Surrogate-model predictions for possibly hypothetical materials:

compound; theory; remark; static relative permittivity εr
amorphous Ge43Te38In19; ML-r²SCAN; a learned potential made the glass; 29.9
amorphous MgO-Al2O3-ZnO (molar ratio 80.4:11.7:7.8); ML-r²SCAN; a learned potential made the glass; 9.8